These calculated values have been blurred a little, so none is exact.

For a system consisting of H_i-V_O in hexagonal La2O3 (remark: the atom fills the vacancy), the approximate hybrid DFT (HSE06) (+/2−) level relative to the valence band maximum is 4.52 eV.
Evaluating the (+/−) level relative to the valence band maximum for Al on Zr's site next to N on O's site in HfZrO4 (Pc, an ordered alloy) with approximate DFT (r2SCAN) gives about 1.85 eV.
According to approximate hybrid DFT (HSE06), the (+/0) level relative to the valence band maximum for F on O's site next to a vacancy of O in rutile TiO2 (P42/mnm) (remark: sensitive to the host's soft mode) equals about 3.5 eV.
The approximate PBE0 (−/3−) level relative to the valence band maximum for Ba on Hf's site next to interstitial Li in monoclinic HfO2 (P21/c) (remark: at or just beyond a band edge in HSE06) is about 6.3 eV.
Using approximate DFT (r2SCAN), we find that the (0/−) level relative to the valence band maximum for W_Hf-Sc_Hf in m-HfO2 is about 3.22 eV.
The approximate hybrid DFT (HSE06) data give the (+/0) level relative to the valence band maximum for Y_Zr-Ta_Zr in m-ZrO2 as about 0.2 eV.
The (0/−) level relative to the valence band maximum that approximate hybrid DFT (HSE06) assigns to V_Zn in B4 ZnO is 0.88 eV.
